Machine-learning estimates, not calculations

ML-r²SCAN+rVV10 run on Pb(001)/TiO2(100) (rutile structure) interface (remark: this method failed a lab check: a work of adhesion's change between two substrates) finished: interfacial work of separation = 0.44 J/m²
ML-r²SCAN+rVV10 run on Im-3m V(110) on Fm-3m Na2S(110) (remark: this method failed a lab check: work of separation) finished: interfacial work of separation = 1.32 J/m²
ML-r²SCAN+rVV10 run on Sb(0001)/PdSi(111) (MnP structure) interface (remark: this method has passed no lab check, and failed one on pairs that react) finished: interfacial work of separation = 0.99 J/m²
ML-r²SCAN+rVV10 run on film of NbAu2(11-20) [P6/mmm] on Sb2Se3(101) [Pnma] (remark: this method failed a lab check: work of separation) finished: interfacial work of separation = 1.68 J/m²